Provenance: each value below was estimated by a machine-learned model emulating the named method, and none was calculated or measured. Some random noise has been added.

In estimated DFT (r2SCAN), the solute segregation energy (energy with the dopant at its preferred interface site less that with it in the semiconductor) associated with tellurium on a host lattice site at the interface between a-Zr$_{0.8}$Sc$_{0.2}$O$_{1.9}$ and Ge (001) (remark: an idealized interface; a learned potential made the glass) is -1.8 eV.
Density functional theory with estimated DFT (r2SCAN) puts the interfacial dopant segregation energy for gallium on a host lattice site where Cr$_3$Ga meets Si (110) (remark: an idealized interface) at -1.0 eV.
Question: For substitutional beryllium at the CuAl (relaxed from COD 9017528)/Si (001) interface (remark: an idealized interface), what is the energy of segregation (dopant at the optimal interface site minus dopant in the semiconductor) in estimated DFT (r2SCAN)? Answer: -1.3 eV.
If estimated DFT (r2SCAN) is used for gallium substituting for Si at the interface between NbIr (relaxed from COD 2310164) and Si (110) (remark: an idealized interface), the resulting segregation energy (best interface site versus semiconductor bulk, negative values favour pile-up) is about -0.9 eV.
For Er$_5$Si$_3$ (Mn5Si3 type) on SiGe (001) with the tellurium-on-Si substitution at the interface (remark: an idealized interface), the estimated DFT (r2SCAN) segregation energy per dopant atom is about -2.19 eV.
